Estimates, from a fitted model

Each compound, then its ML-estimated heat of formation [eV/atom]
Bi1 F6 La3 O3 is -3.67
Gd0.4Tb0.6CoO2.992 is -2.62
Ba1 Ge2 Mg1 O6 is -2.57
Si5 Y2 is -0.51
Mo2 Pt1 is -0.19
In0.252Al0.588Te is -0.55
ScPd2 is -0.84
Zn2.1Mn0.9O1.95 is -1.50
Pd0.75Pt0.25 is -0.03
Nd2InN3 is -1.16
Ga1 O3 Sm1 is -3.09
Ge1 Mg3 O5 is -2.80
NaMo2H3S8 is -0.47
Sc3 Si1 is -0.62
Ir1 Sc2 is -0.80
GeOsO4 is -1.46
Cu3 Na1 S2 is -0.55
B1 Ca2 Mg1 N3 is -1.15
trigonal F6 Na2 Pt1 (#164) is -2.28
Au8 Sn1 is -0.04
In3 Sc5 is -0.53
Fe3 Yb1 is -0.05
Cd2 Cl14 Cs3 Nd1 Rb4 is -2.15
Lu1 N2 is -1.12